Neural-network predictions for possibly hypothetical materials (not calculations)

formula, symmetry, functional, modulus of elasticity [GPa]
Ag3TaS4, "P-43m, no. 215", ML-r²SCAN+rVV10, 28.1
BaSc2S4, "Fd-3m, no. 227", ML-r²SCAN, 36.3